Approximate values from a learned model for real and hypothetical materials:

With ML-HSE, we obtain for a hydrogen interstitial defect in HfWS₄ in Amm2 (remark: further charges may be stable) a transition level above valence band (0/-1) of 1.2 eV.